Estimated by a model fitted to DFT

At the ML-DFT-HSE06 level, In on Si's site next to Pd on Si's site in 4H-SiC in P63mc shows a binding energy (positive if they attract) (In_Si(0) + Pd_Si(+1) → In_Si–Pd_Si(+1)) of 0.36 eV.